{"compound": "hexagonal TaTe2 (tantalum ditelluride)", "space_group": "P-6m2", "system": "(20-21) facet", "method": "ML-DFT-PBEsol", "surface energy [J/m^2]": 0.47}
{"compound": "hexagonal SrIn2P2", "space_group": "P6_3/mmc", "system": "N_P, in the growth that favours it most", "method": "ML-r2SCAN+rVV10 with HSE06 band edges", "remark": "further charges may be stable", "defect formation energy at mid-gap [eV]": 1.43}
{"compound": "amorphous 43Ga2O3–33P2O5–24La2O3 (mol%)", "method": "ML-r2SCAN+rVV10", "remark": "a learned potential made the glass", "density (d) [g/cm³]": 4.47}
{"compound": "ZrTiPd6", "space_group": "Fm-3m", "method": "ML-DFT-PBEsol", "electrical resistivity at 300 K [micro-ohm cm]": 15.6}